Machine-learning estimates for materials that may not exist (not first-principles results):

Calculations on the (0001) surface of KSc4O2N3 [R-3m] with ML-r²SCAN+rVV10 yield an ionisation energy of 1.3 eV.

With ML-r²SCAN+rVV10, we obtain for N2O7W [P-42_1m] (temperature: 300 K) a κ_L (isotopically pure) of 1.5 W/(m K).

Calculations on NbReTaW [F-43m] with ML-r2SCAN yield an elastic shear modulus of 120 GPa.

Calculations on Al7Cu5Lu2O16 [C2/m] with ML-r2SCAN yield a clamped-ion permittivity ε_∞ computed with the r2SCAN functional of 4.4.

With ML-r²SCAN+rVV10, we obtain for the CoC2N2S2 bilayer (remark: this method failed a lab check) an interlayer separation energy of 0.22 J m⁻².

With ML-r2SCAN, we obtain for Ag2Ca16Ga6PuSc4 [P-6m2] an elastic shear modulus of 19 GPa.

Calculations on As5Li [Pna2_1] with ML-r2SCAN (remark: without LO-TO splitting) yield a maximum zone-center phonon frequency (no LO-TO splitting) of 313 cm⁻¹.

With ML-HSE06, we obtain for CaMgZnAs2 [P3m1] an estimated E_gap of 1.5 eV.